Surrogate-model predictions

compound	method	work of separation (WoS) [J/m^2]
ThIr₅(11-21)/ErMg(111)	estimated r2SCAN+rVV10	4.3
SrTl(111)/WN(10-12)	estimated r2SCAN+rVV10	2.4